Machine-learning estimates for possibly hypothetical materials (not simulated directly):

Formula  Symmetry  System  Method  Remark  Formation energy with Fermi level in mid gap [eV]
O9P2Te2  No. 9  substitutional C on the O site, in the growth that favours it most  ML-r2SCAN with HSE06 band edges  further charges may be stable  5.3